These calculated values have been blurred a little, so none is exact.

The approximate r2SCAN with HSE06 band edges data give the hole barrier for crystalline TiN on amorphous Al2O3 with 2 O/nm² between them (remark: a learned potential made the glass; doubtful) as 3.5 eV.
Our approximate DFT (r2SCAN) estimate of the metastable transition level above valence band (+4/+3) for N on O's site next to Na on Zn's site in wurtzite ZnO (P63mc) (remark: N_O–Na_Zn(+4) may not be converged) is about 0.13 eV.
Note on the Ti$_{Hf}$-Y$_{Zr}$ complex in HZO (Pc, an ordered alloy): binding energy (positive if they attract) (Ti_Hf(-2) + Y_Zr(-1) → Ti_Hf–Y_Zr(-3)) with approximate DFT (r2SCAN) is about -0.41 eV.
Approximate r2SCAN with HSE06 band edges | GaAs (001) with a MoRh$_{3}$ overlayer (remark: this method failed its lab check) | hole barrier | about 0.49 eV
In this work, the hole barrier from the first layer into the second for GaSb$_{0.625}$P$_{0.375}$/In$_{0.8125}$Al$_{0.1875}$As$_{0.3125}$P$_{0.6875}$ on InP(001) at the approximate HSE06+SOC level is 0.7 eV.
Note that the approximate DFT (r2SCAN) migration barrier (in all three dimensions) for vacancy-assisted diffusion of substitutional Mo on Ti sites in titanium nitride (remark: The test that the top is a first-order saddle didn't settle) is about 4.64 eV.
The approximate hybrid DFT (HSE06) functional places the migration barrier (in all three dimensions) for Mg migration by the vacancy mechanism in GaAs (F-43m, zinc-blende, on Ga's site, paired with a vacancy of Ga, charge -4) (remark: The guest and the vacancy have formal charges of one sign, so they may repel, and be kept together only by the definition; In r2SCAN a form with the empty site further from the guest, or the host further rearranged, lies up to 0.2 eV below the lowest compact form; The r2SCAN search in 216 sites also met a path whose top is at only about 1.8 eV) at 2.2 eV.
Based on approximate hybrid DFT (HSE06), the binding energy (positive if they attract) (Sn_Si(0) + Co_i(+1) → Sn_Si–Co_i(+1)) for Sn on Si's site next to interstitial Co in diamond cubic Si (Fd-3m) is estimated at -0.11 eV.
